Estimated by a model fitted to DFT

estimated HSE06 gives O_i–W_Y in cubic Y2O3 (remark: shallow levels aren't counted) a transition level above valence band (-1/-2) of 4.95 eV.
ML-estimated HSE06 gives C_i–F_S in tungstenite (WS2) (space group #194) a binding energy (positive if they attract) (F_S(0) + C_i(-1) → F_S–C_i(-1)) of 2.02 eV.
ML-predicted HSE06 gives V_P–Mg_Ga in GaP (remark: shallow levels aren't counted) a transition level above valence band (-1/-2) of 1.62 eV.
ML-predicted HSE06 gives P on Te's site next to S on Te's site in ZnTe (space group F-43m) a binding energy (positive if they attract) (between neutral defects) of 0.07 eV.
ML-HSE06 predicts that Ga on Al's site next to interstitial Cu in theta-Al2O3 (space group C2/m) has a binding energy (positive if they attract) (Ga_Al(0) + Cu_i(+2) → Ga_Al–Cu_i(+2)) of 0 eV.
estimated HSE06 gives Si on As's site next to Ta on Ga's site in zinc-blende GaAs (space group F-43m) a binding energy (positive if they attract) (Si_As(-1) + Ta_Ga(+1) → Si_As–Ta_Ga(0)) of 0.45 eV.
surrogate HSE06 gives Mn on Si's site next to O on N's site in β-Si3N4 (space group P63/m) a binding energy (positive if they attract) (Fermi level at the valence band's top) of -0.54 eV.
surrogate HSE06 gives Be_i–F_O in m-HfO2 (remark: shallow levels aren't counted) a transition level above valence band (+3/+1) of 4.03 eV.
ML-r²SCAN predicts that interstitial boron diffusion in Si (triply positive) has a migration barrier of 0.41 eV.
surrogate r²SCAN predicts that Ge migration by the vacancy mechanism in GaSb (space group F-43m) (zinc-blende, on Ga's site, paired with a vacancy of Ga, charge 0) has a migration barrier of 1.65 eV.
ML-estimated HSE06 predicts that Cu_i–K_Si in alpha-quartz SiO2 (space group #154) has a binding energy (positive if they attract) (K_Si(0) + Cu_i(+1) → K_Si–Cu_i(+1)) of 3.12 eV.
estimated HSE06 predicts that Sn_Ga–Mo_Ga in beta-Ga2O3 (space group #12) (remark: shallow levels aren't counted) has a transition level above valence band (+3/+2) of 1.71 eV.
ML-estimated HSE06 gives Fe_Zr–F_O in monoclinic ZrO2 (space group #14) a binding energy (positive if they attract) (F_O(+1) + Fe_Zr(-2) → F_O–Fe_Zr(-1)) of 0.75 eV.
ML-estimated HSE06 predicts that interstitial manganese diffusion in 4H-SiC (space group #186) (doubly positive) has a migration barrier of 2.85 eV.
ML-predicted HSE06 predicts that F on C's site next to Se on C's site in C (space group Fd-3m) has a binding energy (positive if they attract) (F_C(0) + Se_C(+1) → F_C–Se_C(+1)) of 5.38 eV.
ML-predicted HSE06 predicts that Si_In–Sb_In in CuAu-I ordered In0.5Ga0.5As (space group #115) (ordered alloy) has a binding energy (positive if they attract) (Fermi level at the conduction band's bottom) of -0.41 eV.
estimated r²SCAN predicts that interstitial tin diffusion in rhombohedral YOF (space group #166) (net charge +4) has a migration barrier of 2.66 eV.
estimated HSE06 predicts that a vanadium interstitial defect paired with a substitutional fluorine impurity at the oxygen site in wurtzite BeO (remark: shallow levels aren't counted) has a transition level above valence band (+3/+2) of 3.79 eV.
surrogate HSE06 predicts that V_N–Sn_Si in sinoite (Si2N2O) has a binding energy (positive if they attract) (between neutral defects) of 2.02 eV.
ML-HSE06 gives Fe_i–Y_In in bixbyite In2O3 a binding energy (positive if they attract) (between neutral defects) of 0.1 eV.
surrogate r²SCAN predicts that interstitial cobalt diffusion in orthorhombic YF3 (space group #62) (doubly positive) has a migration barrier of 1.71 eV.
surrogate HSE06 gives V_Hf–Lu_Hf in hafnon (HfSiO4) a binding energy (positive if they attract) (Lu_Hf(-1) + v_Hf(0) → Lu_Hf–v_Hf(-1)) of 0.13 eV.
ML-HSE06 gives Lu_La–In_La in hexagonal La2O3 (space group #164) a binding energy (positive if they attract) (Fermi level at the conduction band's bottom) of -0.02 eV.
surrogate HSE06 predicts that H_i–S_O in rutile GeO2 (space group #136) (remark: shallow levels aren't counted) has a transition level above valence band (+5/+3) of 0.25 eV.
ML-HSE06 gives Hf on Al's site next to Nb on La's site in rhombohedral LaAlO3 (space group R-3c) a binding energy (positive if they attract) (Hf_Al(+1) + Nb_La(0) → Hf_Al–Nb_La(+1)) of 0.38 eV.
estimated HSE06 predicts that Ga on Zr's site next to Sc on Hf's site in HfZrO4 (space group Pc) (an ordered alloy) has a binding energy (positive if they attract) (Fermi level at the host's own trapped hole's level) of 0.68 eV.
estimated r²SCAN gives V_Sc-mediated As_Sc diffusion in bixbyite Sc2O3 (space group #206) (triply negative) a migration barrier of 2.46 eV.
surrogate r²SCAN gives V_Ta-mediated Zr_Ta diffusion in rocksalt TaC (space group #225) a migration barrier of 4.93 eV.
estimated HSE06 predicts that Si migration by the interstitial mechanism in Cu2O (space group Pn-3m) (cuprite, charge +2) has a migration barrier of 0.75 eV.
surrogate HSE06 gives Co_i–Si_Ge in Ge a binding energy (positive if they attract) (Si_Ge(0) + Co_i(+1) → Si_Ge–Co_i(+1)) of 0.04 eV.
surrogate HSE06 predicts that S on N's site next to Zr on Ga's site in wurtzite GaN (space group P63mc) has a binding energy (positive if they attract) (between neutral defects) of -0.73 eV.
ML-predicted HSE06 gives a nitrogen-for-oxygen substitution paired with a germanium-for-cerium substitution in fluorite CeO₂ (remark: shallow levels aren't counted) a transition level above valence band (+3/-1) of 1.9 eV.